Estimates for ideal, clean interfaces

Compound	Method	Remark	Work of separation per unit area [J/m²]
cubic V₃Si (100) covered by fcc Cu (100)	ML-estimated r2SCAN+rVV10	-	3.55
hexagonal ZnS (10-10) [4H polytype] covered by L10 NbIr (110)	ML-estimated r2SCAN+rVV10	this method failed a lab check: work of separation	1.98
Pm-3m Fe4N(110) on Cmcm YSi(010)	ML-estimated r2SCAN+rVV10	-	2.98
perovskite PrScO₃ (100) covered by fcc Ni (110)	ML-estimated r2SCAN+rVV10	this method failed a lab check: work of separation	1.92
P63/mmc Na3As(10-10) on P63/mmc BN(0001)	ML-estimated r2SCAN+rVV10	-	0.21
monoclinic MgWO₄ (010) covered by trigonal CaMg₂N₂ (10-11)	ML-estimated r2SCAN+rVV10	-	0.88
P42/mnm MoO2(001) on P-421c Pd4S(001)	ML-estimated r2SCAN+rVV10	-	2.23
hexagonal YCuO₂ (11-22) covered by rhombohedral CuGaO₂ (01-12)	ML-estimated r2SCAN+rVV10	-	1.2
P4/mmm CuAu(101) on I4/mcm Zr2Ni(101)	ML-estimated r2SCAN+rVV10	-	3.62
413 MAX phase AlTi₄N₃ (0001) covered by fcc Au (111)	ML-estimated r2SCAN+rVV10	-	4.74
tetragonal Ba₃TiS₅ (001) covered by TaN (10-10) (P-6m2)	ML-estimated r2SCAN+rVV10	this method failed a lab check: work of separation	1.1
β-Ba₂TiO₄ (001) covered by tetragonal RbN₃ (100)	ML-estimated r2SCAN+rVV10	-	0.57
P42/mnm IrO2(100) on P6/mmm HfB2(0001)	ML-estimated r2SCAN+rVV10	-	6.13
tetragonal CoGa₃ (001) covered by orthorhombic VB (010)	ML-estimated r2SCAN+rVV10	-	4.13
Pm-3m ZrRu(111) on Pnma CoB(001)	ML-estimated r2SCAN+rVV10	-	4.47
Pm-3m SrHg(100) on C2/m Ni3Sn4(100)	ML-estimated r2SCAN+rVV10	-	2.05